Surrogate-model predictions

Calculations on B replacing Hf next to an interstitial Ni atom in monoclinic HfO2 (P2_1/c, No. 14) with surrogate HSE06 hybrid DFT (remark: shallow levels aren't counted) yield a (1+/0) thermodynamic transition level above the valence band edge of 2.56 eV.